Mg2Ni5W [No. 139] by ML-DFT-r2SCAN => predicted band gap Eg 0.0 eV